cubic Ca₄TeO₃ (P4̄3m); ML-r²SCAN+rVV10 and r²SCAN; IR intensity of the most intense mode 3294 km/mol